{"formula": "a-Pr2Zr2O7–InP interface", "xc": "ML-r2SCAN with hybrid band edges", "remark": "a learned potential made the glass; this method failed a lab check; 4f levels left out", "conduction band offset (CBO, barrier for electrons) [eV]": 2.41}
{"formula": "FeSi4As4", "sg": "No. 1", "case": "oxygen at the arsenic position, at the defect's most favorable μ limit", "xc": "ML-r2SCAN with HSE06 band edges", "remark": "further charges may be stable", "midgap formation energy [eV]": 2.38}
{"formula": "Na3NbSiGe2S4O4", "sg": "No. 1", "xc": "ML-r2SCAN+rVV10", "heat of formation [eV per atom]": -1.67}
{"formula": "Y3Al5O12 (yttrium aluminium garnet)", "sg": "No. 230", "case": "yttrium self-interstitial", "xc": "ML-HSE06", "remark": "further charges may be stable", "(0/+) thermodynamic transition level above the valence band edge [eV]": 5.97}
{"formula": "CsMgNbO4", "sg": "No. 216", "xc": "ML-r²SCAN", "effective mass of holes [m0]": 3.2}
{"formula": "IrCu2Ge5(112)", "sg": "No. 123", "xc": "ML-r²SCAN", "work function Φ [eV]": 4.56}
{"formula": "single-layer PtS2 on a Ru(10-11) electrode", "xc": "ML-r2SCAN+rVV10", "ideal work of separation (unrelaxed) [J/m^2]": 2.52}
{"formula": "B20H12I4N2", "sg": "No. 14", "xc": "ML-r2SCAN+rVV10", "heat of formation [eV per atom]": -0.11}
{"formula": "SrMg3Cr2In10Si", "sg": "Cmcm", "case": "(021) surface", "xc": "ML-r²SCAN", "work function Φ [eV]": 3.86}
{"formula": "Ti3Al4Sn2O16", "sg": "P212121", "xc": "ML-r²SCAN", "G [GPa]": 100}
{"formula": "amorphous aluminum titanium tantalum zirconium oxide (Al0.6Ti0.26Ta0.1Zr0.04O1.75)", "xc": "ML-r2SCAN+rVV10", "remark": "a learned potential made the glass", "elastic modulus [GPa]": 143}
{"formula": "Zr3Be/a-Al2O3 interface", "xc": "ML-r²SCAN", "remark": "a learned potential made the glass", "work of separation W_sep without relaxation [J/m^2]": 3.59}
{"formula": "CdS0.3125Se0.6875/AlAs0.8125P0.125Sb0.0625 on Si(001)", "xc": "ML-HSE06+SOC", "remark": "this method failed a lab check", "band offset VBM(first layer) − VBM(second layer) [eV]": -0.52}
{"formula": "NiIrIn2", "sg": "P4/mmm", "xc": "ML-r²SCAN", "G [GPa]": 52}
{"formula": "SrTiSiO5", "sg": "No. 15", "case": "phosphorus at the silicon position, at the defect's most favorable μ limit", "xc": "ML-r2SCAN with HSE06 band edges", "remark": "further charges may be stable", "midgap formation energy [eV]": -1.45}
{"formula": "amorphous boron silicon germanium phosphorus oxide (B0.46Si0.31Ge0.2P0.03O1.785)", "xc": "ML-r²SCAN", "remark": "a learned potential made the glass", "static relative permittivity": 4.03}
{"formula": "a-Si0.6Pr0.4O1.8–4H-SiC interface", "xc": "ML-r2SCAN with hybrid band edges", "remark": "a learned potential made the glass; this method failed a lab check; 4f levels left out", "conduction band offset (CBO, barrier for electrons) [eV]": 1.91}
{"formula": "AlN(10−10) covered by Cr(110)", "xc": "ML-r2SCAN+rVV10 with HSE06 band edges", "n-type Schottky barrier height [eV]": 2.79}
{"formula": "GaSi2BIrAu", "sg": "Aea2", "xc": "ML-r²SCAN", "K0 [GPa]": 155}
{"formula": "AlN(10-10)/Co interface", "xc": "ML-r²SCAN", "interfacial energy [J/m^2]": 3.41}
{"formula": "RbAgUTe3", "sg": "No. 63", "xc": "ML-r2SCAN+rVV10", "conduction-band effective mass [m0]": 3.6}
{"formula": "CoAuS2", "sg": "R-3m", "xc": "ML-G0W0 with spin-orbit coupling", "estimated band gap [eV]": 0.95}
{"formula": "Cu5Ni5Pt12", "sg": "No. 83", "xc": "ML-r²SCAN", "remark": "without LO-TO splitting", "ω_max(Γ) [cm^-1]": 242}
{"formula": "amorphous La12.2Si11.8Ta11.8O49.4N14.8", "xc": "an ML model of a learned potential", "mass density (ρ) [g/cm3]": 5.95}